Rough figures, taken from calculations and perturbed at random

Calculations on the C_Si-N_C complex in 4H-SiC with approximate HSE06 yield a pair binding energy at total charge +1 of 0.09 eV. Calculations on a vacant N site beside Mg replacing a Si atom in beta-Si3N4 [P63/m] with approximate HSE06 yield a +1/-1 level, VBM-referenced of 0.9 eV. Calculations on a vacancy left by a missing O atom immediately neighbouring the Al_La substitutional defect in hexagonal La2O3 with approximate HSE06 yield a binding energy (attraction positive) for Al_La(0) + v_O(+2) → Al_La–v_O(+2) of 0.46 eV. Calculations on Cl on S's site next to a vacancy of S in zinc-blende ZnS with approximate HSE06 (remark: the host may rearrange around Cl_S–v_S(0); the host may rearrange around Cl_S–v_S(-1)) yield a ε(0/-1) referenced to the valence band edge of 2.72 eV. With approximate HSE06, we obtain for B substituting for C next to Si on the C site in cubic diamond (C) a 0/-1 thermodynamic level (from VBM) of 1.5 eV. With approximate HSE06, we obtain for a nearest-neighbor pair of interstitial H and a La_Zr substitution in HfZrO4 [Pc] (an ordered alloy) an association energy for La_Zr(0) + H_i(+1) → La_Zr–H_i(+1) of 0.01 eV. Calculations on one In atom in place of a host Cd atom with the Cd monovacancy as its nearest neighbour in zinc-blende CdTe [F-43m] with approximate HSE06 yield a neutral binding energy of 0.92 eV. With approximate HSE06, we obtain for the Sr_Hf-H_i pair in baddeleyite-type HfO2 a binding energy of the pair in charge state -1 of 0.04 eV. Calculations on interstitial Mn atoms with charge +2 in bixbyite In2O3 (unpaired electrons: 5) with approximate HSE06 yield a migration barrier (in all three dimensions) of 0.86 eV. With approximate HSE06, we obtain for a nearest-neighbor pair of F at a S site and Cl at a S site in 2H-MoS2 a binding energy (positive if they attract) (Cl_S(0) + F_S(0) → Cl_S–F_S(0)) of 1 eV. With approximate HSE06, we obtain for Zr occupying one Si site next to Sn at a site normally held by Si in α-quartz SiO2 a binding energy (positive if they attract) (Sn_Si(0) + Zr_Si(0) → Sn_Si–Zr_Si(0)) of 0.51 eV. Calculations on the Cd_Ga-Mn_Ga complex in wurtzite GaN with approximate HSE06 yield a reaction energy gain for Cd_Ga(0) + Mn_Ga(+1) → Cd_Ga–Mn_Ga(+1) of 1.29 eV. Calculations on the first-neighbour pair formed by an empty Ga lattice site and a vacant As site in CuAu-I ordered InGaAs2 [P-4m2] (an ordered alloy) with approximate HSE06 (remark: v_Ga can rearrange into a lower defect) yield a reaction energy gain for v_As(+1) + v_Ga(-3) → v_As–v_Ga(-2) of 2.09 eV. Calculations on N in place of one Se atom next to a V_Se vacancy in bulk 2H-WSe2 with approximate HSE06 yield a charge-neutral pair binding energy of 0.8 eV. Calculations on a V_O vacancy beside Ta at a Zr site in monoclinic ZrO2 [P21/c] with approximate HSE06 yield a binding energy (positive if they attract) (Ta_Zr(+1) + v_O(+1) → Ta_Zr–v_O(+2)) of -0.38 eV. Calculations on the +2 state of S_O with a neighbouring V_O in ZrSiO4 [I41/amd] (zircon-type) with approximate r2SCAN yield an energy barrier for diffusion (excluding formation) (in all three dimensions) of 2.41 eV.